According to ML-DD-RSH-CAM, interstitial Si in MgSn2O5 (Cmcm) (remark: further charges may be stable) has a (+/0) level relative to the valence band maximum of 5.11 eV.
At the ML model of a dielectric-dependent hybrid+SOC level, the LaAl0.25In0.75O3/Ba0.5Pb0.5TiO3 heterojunction on KTaO3(001) (remark: this method failed a lab check) shows a conduction band offset of the second layer with respect to the first layer of -2.18 eV.
According to ML-r2SCAN with HSE06 band edges, an O vacancy (V_O) in rhombohedral W2Ba3O9 (R-3c, rhombohedral) (at the chemical potential limit most favorable to the defect) (remark: further charges may be stable) has a formation energy (E_F = E_g/2) of 0.21 eV.
According to ML-r²SCAN, the (100) surface of Zr2Pt (Pnma) has a vacuum work function of 3.20 eV.
According to ML-r2SCAN+rVV10, B-type pentoxide-structured Ta2O5(110) covered by Co(0001) (remark: this method failed a lab check) has an ideal work of separation of 1.30 J/m2.
At the ML-r²SCAN level, the (1 0 0) face of triclinic AuCoY4 (P-1, triclinic) shows a surface energy per unit area of 0.99 J/m2.
According to ML-G0W0 with spin-orbit coupling, tetragonal InCsTe2 (I4/mcm, tetragonal) has a predicted energy band gap of 2.25 eV.
At the ML-r²SCAN level, the (102) surface of W31N48 (Amm2) shows a surface energy per unit area of 2.30 J/m2.
At the ML-r²SCAN level, monoclinic thorium oxide (P21/c, monoclinic) shows a clamped-ion dielectric permittivity ε(∞) of 4.48.
At the ML-HSE level, a Sn-for-In substitution (Sn_In) in orthorhombic Ga2InSb3 (Cmc21, orthorhombic) (remark: further charges may be stable) shows a (0/-) level relative to the valence band maximum of 0.83 eV.
According to ML-HSE06+SOC, the InGaSb (43.75% In)/AlAsSb (87.5% Sb) heterojunction on In0.625Al0.375As(001) (remark: this method failed a lab check) has a valence band offset of the first layer with respect to the second layer of 0.71 eV.
According to ML-r2SCAN+rVV10, a neutral Hg vacancy (V_Hg) in triclinic Cs2CeSi3Hg2Te9S5 (P-1, triclinic) (Hg-rich) has a ΔE_f of 1.20 eV.